Machine-learning estimates, not calculations

{"compound": "V3B2(110) (P4/mbm)/ZrTe(10-10) (P-6m2)", "method": "ML-predicted r2SCAN+rVV10", "interfacial work of separation [J m-2]": 2.4}